- (1 0 2) orthorhombic O7 Sb2 Sn1 surface in Pnna: ML-r2SCAN ionization energy 7.4 eV
- (1 0 1) monoclinic C$_4$H$_6$N$_6$O$_5$ surface in P2$_1$: ML-r2SCAN ionization energy 6.9 eV
- (1 0 0) tetragonal Cu1 Ge1 Na1 Se4 Sr1 surface in I$\bar{4}$: ML-r2SCAN ionization energy 5.2 eV
- (1 0 $\bar{2}$) monoclinic Ca1 Mg1 O5 Rh2 surface in P2$_1$/m: ML-r2SCAN+rVV10 ionization energy 3.7 eV
- (1 0 1) tetragonal mercury diiodide surface in P4$_2$/mnm: ML-r2SCAN ionization energy 6.4 eV
- (0 1 1) orthorhombic Ba1 Ga2 S2 Se2 surface in F222: ML-r2SCAN+rVV10 ionization energy 6.1 eV
- (0 1 1) monoclinic lutetium dititanate surface in P2$_1$/c: ML-r2SCAN ionization energy 6.5 eV
- (0 0 1) monoclinic O1 Se2 Y2 surface in C2/m: ML-r2SCAN+rVV10 ionization energy 6.0 eV
- (1 6 0) monoclinic Ag2 Be1 Ge1 S2 Te2 surface in C2: ML-r2SCAN+rVV10 ionization energy 5.6 eV
- (1 0 $\bar{2}$) monoclinic Br24 Cd3 In4 Mg1 Rb4 surface in P2$_1$/c: ML-r2SCAN+rVV10 ionization energy 6.8 eV
- RaSiAsP in P4/nmm, (102) surface: ML-r2SCAN ionization energy 3.5 eV
- (1 0 $\bar{1}$) monoclinic Bi2 Mn1 O6 Pd1 surface in P2$_1$: ML-r2SCAN+U ionization energy 4.9 eV
- (1 1 0) orthorhombic Al2 N3 Pr1 surface in Cmc2$_1$: ML-r2SCAN (remark: 4f levels left out) ionization energy 3.7 eV
- (1 0 $\bar{1}$) triclinic O4 Ra1 surface in P$\bar{1}$: ML-r2SCAN ionization energy 4.5 eV
- (1 1 0) orthorhombic Fr1 Rb1 S1 surface in Pnma: ML-r2SCAN+rVV10 ionization energy 2.7 eV
- Be2BTaN4 in I-42m, (102) surface: ML-r2SCAN ionization energy 5.4 eV
- (1 0 1) tetragonal K1 Nb1 O5 Rb1 Sm1 surface in P4/nmm: ML-r2SCAN (remark: 4f levels left out) ionization energy 4.2 eV
- (1 1 2) orthorhombic Ca1 O4 P1 surface in Cmcm: ML-r2SCAN ionization energy 7.0 eV
- (1 1 1) tetragonal Mg1 O2 Sr1 surface in P4/mmm: ML-r2SCAN ionization energy 3.8 eV
- (0 1 0) triclinic Ba2 Cu1 Mn1 O14 P4 surface in P1: ML-r2SCAN+U ionization energy 6.2 eV
- Zn9GeS10 in C2221, (510) surface: ML-r2SCAN ionization energy 5.7 eV
- (0001) rhombohedral In1 O4 Rb1 Zn2 surface in R$\bar{3}$m: ML-r2SCAN ionization energy 1.3 eV
- (1 0 0) cubic As1 La1 Sr3 Te3 surface in I$\bar{4}$3m: ML-r2SCAN+rVV10 ionization energy 4.3 eV
- Na3AsO3S in R3c, (11-20) surface: ML-r2SCAN ionization energy 4.8 eV
- (VO)2(SO4)2·H2O in P-1, (001) surface: ML-r2SCAN+U+rVV10 ionization energy 6.9 eV
- (11$\bar{2}$2) hexagonal H1 Tb1 Te1 surface in P$\bar{6}$m2: ML-r2SCAN (remark: 4f levels left out) ionization energy 4.7 eV
- Li2CuV2O7 in P-421m, (001) surface: ML-r2SCAN+rVV10 ionization energy 6.0 eV
- AgTaF6 in P42/mcm, (102) surface: ML-r2SCAN ionization energy 7.8 eV
- (3 1 1) cubic Ba2 Se1 Si2 surface in Fd$\bar{3}$m: ML-r2SCAN ionization energy 3.2 eV
- (1 0 0) cubic Ag3 N6 Pb3 Sn2 surface in I$\bar{4}$3m: ML-r2SCAN+rVV10 ionization energy 4.5 eV
- (01$\bar{1}$2) trigonal Ca9 O2 Sn3 surface in P$\bar{3}$m1: ML-r2SCAN ionization energy 2.0 eV
- (2$\bar{1}$$\bar{1}$2) trigonal I2 O17 Si3 Sn2 Ti1 surface in P312: ML-r2SCAN ionization energy 7.0 eV